Estimates, from a fitted model

# ML-estimated C11 [GPa]; ML-estimated modulus of elasticity [gigapascals]; ML-estimated hardness [GPa]; ML-estimated formation enthalpy [eV/atom]
Au2NiO4 = 210, 130, 5.9, -0.46
F4LiRbZn = 80, 55, 1.90, -3.0
Al0.8Fe5.056Co1.264W0.88 [Pm-3m] = 260, 230, 6.9, -0.09
Os0.43Re0.57 = 665, 554, 7.9, -0.13
Zn0.99Ca0.01CO3 = 250, 140, 4.43, -1.7
HfNb [Im-3m] = 160, 71, 2.13, -0.07
AgBiCs2F6 [Fm-3m] = 73, 39, 1.67, -2.4
BaLi0.99Na0.01F3 = 130, 110, 1.68, -3.8
Cu0.95Se0.05 = 170, 130, 3.57, -0.02
SnHgSe2 = 48, 37, 0.89, -0.33
V0.75Ta0.25 = 250, 120, 3.93, -0.08
Zr0.96Hf0.04 = 140, 100, 1.60, -0.07
CoFeO3 = 370, 250, 10.3, -1.5
CuOSbSm = 170, 80, 4.12, -1.8
Nb5Si2 = 310, 270, 13.5, -0.48
Mn0.3Te3.7 = 41, 40, 0.80, -0.07